Estimated by a model fitted to DFT

orthorhombic disilicon dinitride oxide, migration of the cobalt interstitial, singly negative | estimated DFT (r2SCAN) | migration barrier: 0.61 eV
GaSb (space group F-43m), Hf migration by the vacancy mechanism, zinc-blende, on Ga's site, paired with a vacancy of Ga, charge +2 | ML-hybrid DFT (HSE06) | migration barrier: 1.9 eV